Rh(001) deposited on IrO2(101) (rutile structure) was studied in ML-r2SCAN+rVV10 (remark: this method failed a lab check), where its work of interfacial separation per unit area equals 3.3 J/m^2. Within ML-r2SCAN+rVV10, TiAl(101) deposited on TaN-terminated Ta2N(−12−11) (ε-Fe2N structure) (remark: this method failed a lab check) is found to have a work of interfacial separation per unit area of 3.8 J/m^2. Rh(111) deposited on YTaO4(−111) (M′-fergusonite structure) was studied in ML-r2SCAN+rVV10 (remark: this method failed a lab check), where its work of interfacial separation per unit area equals 1.3 J/m^2. Within ML-r2SCAN+rVV10, CoAl(110) on Si-ended La2SiO5(010) (X1 oxyorthosilicate structure) (remark: this method failed a lab check) is found to have a work of interfacial separation per unit area of 1.0 J/m^2. Within ML-r2SCAN+rVV10, Bi(0001) deposited on Pt2Si(112) (ThH2 structure) (remark: this method failed a lab check) is found to have a work of interfacial separation per unit area of 1.2 J/m^2. Na(110) deposited on In2O3(0001) (corundum structure) was studied in ML-r2SCAN+rVV10 (remark: this method failed a lab check), where its work of interfacial separation per unit area equals 1.7 J/m^2. Within ML-r2SCAN+rVV10, Cu(001) deposited on B-terminated ZrB2(0001) (aluminium diboride structure) (remark: this method failed a lab check) is found to have a work of interfacial separation per unit area of 4.3 J/m^2. Within ML-r2SCAN+rVV10, Ag(111) deposited on SrVO3(110) (cubic perovskite structure) (remark: this method failed a lab check) is found to have a work of interfacial separation per unit area of 0.7 J/m^2. Pb(111) deposited on W2B(101) (CuAl2 structure) was studied in ML-r2SCAN+rVV10 (remark: this method failed a lab check), where its work of interfacial separation per unit area equals 2.4 J/m^2. Within ML-r2SCAN+rVV10, Nb(110) deposited on RuB2(210) (ruthenium diboride structure) (remark: this method failed a lab check) is found to have a work of interfacial separation per unit area of 4.6 J/m^2. Within ML-r2SCAN+rVV10, Ag(001) deposited on SrSnO3(001) (orthorhombic perovskite structure) (remark: this method failed a lab check) is found to have a work of interfacial separation per unit area of 1.1 J/m^2. NiAl(110) deposited on Y2Si2O7(110) (thortveitite structure) was studied in ML-r2SCAN+rVV10 (remark: this method failed a lab check), where its work of interfacial separation per unit area equals 1.0 J/m^2. Within ML-r2SCAN+rVV10, Zr(0001) deposited on Mo-terminated Mo2B(001) (CuAl2 structure) (remark: this method failed a lab check) is found to have a work of interfacial separation per unit area of 4.5 J/m^2. Within ML-r2SCAN+rVV10, Zn(0001) deposited on Al-terminated Ti2AlN(0001) (211 MAX structure) (remark: this method failed a lab check) is found to have a work of interfacial separation per unit area of 1.7 J/m^2. Within ML-r2SCAN+rVV10, Na(110) on CdF2(110) (fluorite structure) (remark: this method failed a lab check) is found to have a work of interfacial separation per unit area of 1.6 J/m^2. Pb(001) on N-ended Ta2N(11−21) (ε-Fe2N structure) was studied in ML-r2SCAN+rVV10 (remark: this method failed a lab check), where its work of interfacial separation per unit area equals 0.9 J/m^2. Pt3Sn(111) deposited on TiSi2(111) (C49 structure) was studied in ML-r2SCAN+rVV10 (remark: this method failed a lab check), where its work of interfacial separation per unit area equals 3.1 J/m^2. Within ML-r2SCAN+rVV10, Ce(111) deposited on VB(111) (CrB structure) (remark: this method failed a lab check) is found to have a work of interfacial separation per unit area of 3.6 J/m^2. La(111) on SiO2(110) (rutile structure) was studied in ML-r2SCAN+rVV10 (remark: this method failed a lab check), where its work of interfacial separation per unit area equals 2.0 J/m^2. Within ML-r2SCAN+rVV10, Tl(0001) deposited on SrF2(111) (fluorite structure) (remark: this method failed a lab check) is found to have a work of interfacial separation per unit area of 0.3 J/m^2. Within ML-r2SCAN+rVV10, Mo(110) on B-ended MgB2(0001) (aluminium diboride structure) (remark: this method failed a lab check) is found to have a work of interfacial separation per unit area of 6.2 J/m^2. Within ML-r2SCAN+rVV10, V(110) deposited on LaB6(111) (calcium hexaboride structure) (remark: this method failed a lab check) is found to have a work of interfacial separation per unit area of 3.6 J/m^2. Sb(0001) deposited on BeO(10−10) (wurtzite structure) was studied in ML-r2SCAN+rVV10 (remark: this method failed a lab check), where its work of interfacial separation per unit area equals 0.3 J/m^2. Within ML-r2SCAN+rVV10, NiAl(110) deposited on ZnF2(110) (rutile structure) (remark: this method failed a lab check) is found to have a work of interfacial separation per unit area of 0.7 J/m^2. Ir(001) deposited on Mo2N(100) (anti-anatase structure) was studied in ML-r2SCAN+rVV10 (remark: this method failed a lab check), where its work of interfacial separation per unit area equals 4.8 J/m^2. Ni(111) deposited on TiSi-terminated Ti5Si3(10−11) (Mn5Si3 structure) was studied in ML-r2SCAN+rVV10 (remark: this method failed a lab check), where its work of interfacial separation per unit area equals 4.1 J/m^2. Within ML-r2SCAN+rVV10, Pt(001) on Ta2Si(101) (CuAl2 structure) (remark: this method failed a lab check) is found to have a work of interfacial separation per unit area of 5.5 J/m^2. Within ML-r2SCAN+rVV10, CuAu(101) deposited on Mo5Si3(101) (W5Si3 structure) (remark: this method failed a lab check) is found to have a work of interfacial separation per unit area of 3.1 J/m^2. Within ML-r2SCAN+rVV10, Pt(111) deposited on PbWO4(001) (scheelite structure) (remark: this method failed a lab check) is found to have a work of interfacial separation per unit area of 0.8 J/m^2. Mo(110) deposited on PdCoO2(01−12) (delafossite structure) was studied in ML-r2SCAN+rVV10 (remark: this method failed a lab check), where its work of interfacial separation per unit area equals 3.5 J/m^2. Within ML-r2SCAN+rVV10, La(111) on B-ended VB2(0001) (aluminium diboride structure) (remark: this method failed a lab check) is found to have a work of interfacial separation per unit area of 4.1 J/m^2. Within ML-r2SCAN+rVV10, Ag(001) on NiSi(210) (MnP structure) (remark: this method failed a lab check) is found to have a work of interfacial separation per unit area of 2.2 J/m^2.